Approximate values from a learned model for materials that may not exist.

Calculations on Ga5Ag5Co2 (C2/m, no. 12) with ML-r²SCAN yield a product of resistivity and electron mean free path along the most favourable axis of 16.9 ×10⁻¹⁶ Ω m².

With ML-r²SCAN, we obtain for ZrIr2 (Cmmm) a product of resistivity and electron mean free path along the most favourable axis of 9.6 ×10⁻¹⁶ Ω m².

Calculations on TiVSi4 (P2) with ML-r²SCAN yield a product of resistivity and electron mean free path along the most favourable axis of 17.3 ×10⁻¹⁶ Ω m².

With ML-r²SCAN, we obtain for BaZn2In2 (P4/nmm) a product of resistivity and electron mean free path along the most favourable axis of 13.3 ×10⁻¹⁶ Ω m².

With ML-r²SCAN, we obtain for VNi14Si (P21/c) a product of resistivity and electron mean free path along the most favourable axis of 11.6 ×10⁻¹⁶ Ω m².

Calculations on BaNiAlSi2 (P4/nmm) with ML-r²SCAN yield a product of resistivity and electron mean free path along the most favourable axis of 13.8 ×10⁻¹⁶ Ω m².

Calculations on Pb3LaHf5 (P6_3/mcm, no. 193) with ML-r²SCAN yield a product of resistivity and electron mean free path along the most favourable axis of 13.7 ×10⁻¹⁶ Ω m².

With ML-r²SCAN, we obtain for Cu4SbGe (C2/m, no. 12) a product of resistivity and electron mean free path along the most favourable axis of 9.2 ×10⁻¹⁶ Ω m².

With ML-r²SCAN, we obtain for Ru12Ba2P7 (P-6, no. 174) a product of resistivity and electron mean free path along the most favourable axis of 16.8 ×10⁻¹⁶ Ω m².

Calculations on In2Cu2Sr (Pbam, no. 55) with ML-r²SCAN yield a product of resistivity and electron mean free path along the most favourable axis of 12.5 ×10⁻¹⁶ Ω m².

Calculations on Ca2Y3In4Pd3O18 (C2/c) with ML-r²SCAN yield a product of resistivity and electron mean free path along the most favourable axis of 67.2 ×10⁻¹⁶ Ω m².

Calculations on Sr2RhNGa4 (Amm2, no. 38) with ML-r²SCAN yield a product of resistivity and electron mean free path along the most favourable axis of 13.1 ×10⁻¹⁶ Ω m².